Machine-learning estimates, not calculations

estimated DFT-HSE06 gives Ge on C's site next to vanadium (V, which isn't a vacancy) on Si's site in 4H-SiC (P63mc) an E_bind (neutral pair from neutral constituents, > 0 is attractive) of 0.56 eV.

ML-estimated DFT-HSE06 predicts that Sc on Y's site next to Si on Y's site in cubic Y2O3 (Ia-3) has an E_bind (Fermi energy at the conduction band edge, > 0 is attractive) of 0.15 eV.

ML-estimated DFT-HSE06 gives a complex of a Cl atom occupying a S lattice site and a Mo atom occupying a Zn lattice site in sphalerite (zinc sulfide) an E_bind (neutral pair from neutral constituents, > 0 is attractive) of 1.19 eV.

estimated DFT-HSE06 gives a complex of a C atom occupying a La lattice site and a Sr atom occupying a La lattice site in A-type lanthanum oxide an E_bind (Fermi energy at mid-gap, > 0 is attractive) of 0.42 eV.